Predictions of a model fitted to DFT for real and hypothetical materials:

ML-r²SCAN+rVV10 predicts that I4/m Ta4N5(100) on I-42d AgAlTe2(101), fit 2 (remark: this method failed a lab check) has an ideal work of separation of 1.31 J/m^2.
ML-r²SCAN+rVV10 predicts that a ZnPdF₆ (011̄2)/hexagonal CdSe (0001)A junction (remark: this method failed a lab check) has an ideal work of separation of 0.72 J/m^2.
ML-r²SCAN+rVV10 gives an InP (100)/KO (111) junction (remark: this method failed a lab check) an ideal work of separation of 0.67 J/m^2.
ML-r²SCAN+rVV10 gives an YScO₃ (001)/BeS (110) junction (remark: this method failed a lab check) an ideal work of separation of 1.83 J/m^2.
ML-r²SCAN+rVV10 gives an YH₂ (110)/Cu (111) junction (remark: this method failed a lab check) an ideal work of separation of 1.92 J/m^2.
ML-r²SCAN+rVV10 predicts that P-4m2 InGaAs2(112) [zincblende (110)] on Cmce BaB2Se6(001) (remark: this method failed a lab check) has an ideal work of separation of 0.31 J/m^2.
ML-r²SCAN+rVV10 gives a CaTiO₃ (010)/rhombohedral GeTe (112̄0) junction (remark: this method failed a lab check) an ideal work of separation of 0.55 J/m^2.
ML-r²SCAN+rVV10 predicts that a Ni₃Sn₄ (100)/ZrSe₃ (001) junction (remark: this method failed a lab check) has an ideal work of separation of 1.34 J/m^2.